amorphous Ga20Ge12Te37Se31 by ML-r2SCAN+rVV10 (remark: a learned potential made the glass) => formation energy -0.25 eV/atom
melt-quenched amorphous Fe₀.₇₈Co₀.₁₂Ta₀.₁ by ML-r2SCAN (remark: a learned potential made the glass) => formation energy 0.11 eV/atom
amorphous Hf64Sn36 oxide by ML-r2SCAN+rVV10 (remark: a learned potential made the glass) => formation energy -2.99 eV/atom
amorphous Si39Ba38Y23 oxynitride with 13% N by ML-r2SCAN+rVV10 (remark: a learned potential made the glass) => formation energy -3.09 eV/atom